A fitted model's guesses for known or invented materials (not first-principles results).

ML-r2SCANh run on BaH(OH) in P4/nmm (remark: without LO-TO splitting) finished: highest Γ-point phonon frequency = 2865 cm^-1